Please note that all values here are machine-learned estimates of the indicated method's results, not actual calculations or measurements. Some random noise has been added.

The value we adopt for the ML-estimated HSE06 E_b for neutral pair from neutral constituents (positive means attraction) of a Mo–S defect pair (Mo_i–S_O) in monoclinic hafnium dioxide (P21/c, monoclinic) is about 0.9 eV.
Result for substitutional Al on the Si site at the junction of Y (hcp) and Si(110) (remark: an idealized interface), ML-estimated r2SCAN level, segregation energy (minimum dopant energy over interface sites minus its energy within the semiconductor): -0.8 eV.
ML-estimated r²SCAN+rVV10 relaxed work of separation (impurity left on the energetically preferred surface) for Pt(001) on WO3(001) (monoclinic tungsten trioxide structure) with S at a dose of 2.8e14 cm^-2 trapped beneath the film (remark: this method failed a lab check: a work of adhesion's change between two substrates): 0.5 J/m².
With exchange and correlation described by ML-estimated r²SCAN+rVV10, the relaxed separation energy per unit area for Sb(0001)/S-terminated Ti2SC(0001) (211 MAX structure) with 2.8e14 atoms/cm² of Ti between film and substrate (remark: this method has passed no lab check, and failed one on pairs that react) is 1.00 J/m².
